| Crystal | Space group | Method | Tensile surface stress averaged over directions [N/m] |
|---|---|---|---|
| monoclinic Rb2Mn3S4 (1 0 1) surface | P2/c | ML-r2SCAN meta-GGA | 0.15 |